ML-r2SCAN predicts that triclinic HgH₂PO₄ (space group P1̄) has a hole mass of 2.26 m_e. an ML model of a learned potential predicts that glassy Si₁₆Ga₁₄S₇₀ has a density of 2.14 g/cm³. ML-r2SCAN predicts that tetragonal ordered RaZr₀.₁₂₅Ti₀.₈₇₅O₃ (space group I4mm) has a mean electron mass of 0.90 electron masses. ML-r2SCAN gives tetragonal CaPd₄Sn₂ (space group P4₂/mnm) a bulk modulus of 110 GPa. ML-r2SCAN gives a neutral P vacancy (V_P) in triclinic As₆P₉Se₂₀ (space group P1) (P-rich) a defect formation energy of 0.71 eV. ML-r2SCAN gives LiAl(CN2)2 (space group P42/nnm) an electronic permittivity by r2SCAN of 3.23. ML-PBEsol predicts that monoclinic TiVB₂ (space group P2₁/m) has a resistivity at 300 K of 12.6 μΩ cm. ML-r2SCAN gives amorphous La45Co28Zr14Al13 (remark: a learned potential made the glass) a formation energy of -0.05 eV/atom. ML-r2SCAN gives a-ZrO₂ with a largely disordered HfPb overlayer (remark: a learned potential made the glass) a unrelaxed work of separation of 2.46 J/m². ML-r2SCAN with hybrid band edges predicts that amorphous Nd0.6Ti0.4O1.7 on 4H-SiC (remark: a learned potential made the glass; this method failed a lab check; 4f levels left out) has an electron barrier of 0.01 eV. ML-r2SCAN predicts that a-ZrO₂ with a largely disordered MgRu overlayer, with 7 O/nm² at the interface (remark: a learned potential made the glass) has a unrelaxed work of separation of 4.25 J/m². ML-r2SCAN+rVV10 gives Au(111) covered by NiSi(001) (remark: this method failed a lab check) a work of separation of 2.57 J/m². ML-r2SCAN gives trigonal Ti₈In₂C₃N₃ (space group P3̄m1) a bulk modulus of 190 GPa. ML-r2SCAN predicts that YCrO4(OH) (space group P21/c) has a bulk modulus of 82 GPa. ML-r2SCAN+rVV10 predicts that rhombohedral RbYSe₂ (space group R3̄m) has an energy of formation of -2.05 eV per atom. ML-r2SCAN predicts that rhombohedral LiLaSe₂ (space group R3̄m) has a hole mass of 1.13 m_e. ML-r2SCAN predicts that orthorhombic Tl₂CO₃(102) (space group Pnma) has a surface energy of 0.17 J/m². ML-r2SCAN+rVV10 with HSE06 band edges predicts that Os(0001) on Li₂O(111) (antifluorite type) has an electron barrier of 5.40 eV. ML-r2SCAN+rVV10 with HSE06 band edges predicts that the Zr(0001)/MgF₂(100) interface (remark: this method failed a lab check) has an electron barrier of 2.27 eV. ML-DD-RSH-CAM predicts that N on O's site in MnLaMgTaO6 (space group Pc) (remark: further charges may be stable) has a transition level above valence band (+1/0) of 1.65 eV. ML-r2SCAN+rVV10 gives orthorhombic BaSrHgAs₂ (space group Cmc2₁) (remark: without LO-TO splitting) a top optical phonon of 184 cm⁻¹. ML-r2SCAN predicts that tetragonal Sn₃Ge₂SbPd₄Rh₃ (space group I4̄m2) has an energy of formation of -0.46 eV per atom. ML-r2SCAN predicts that monoclinic ZnAu₂(CN)₄(001) (space group C2/c) has a surface energy of 0.26 J/m². ML-r2SCAN+rVV10 gives tetragonal V₁₅MoFe₄(101) (space group P4/mmm) a surface energy of 3.14 J/m².